Values estimated by a neural network for real and hypothetical materials (not calculations):

We ran ML-HSE06 hybrid DFT on Ni3S2Tl [P-3m1, No. 164] and found that its estimated band gap is 0.00 eV.
When In0.75Al0.25P0.75Sb0.25/MgSe0.5S0.5 grown on In0.75Ga0.25As(001) is calculated with ML-HSE06+SOC (remark: this method failed a lab check), the hole barrier from the first layer into the second is 1.88 eV.
We ran ML-r2SCAN meta-GGA on ScNi26BPt6 [P6222] and found that its plasma frequency is 3.28 eV.
We ran ML-r2SCAN meta-GGA on Ba2LaGa [Ama2] and found that its estimated band gap is 0.00 eV.